crystal & symmetry & functional & ΔH$_f$ [eV per atom] \\
\hline
Na$_7$Sb$_5$H$_6$Os$_3$ & R$\bar{3}$c & ML-r2SCAN & -0.22 \\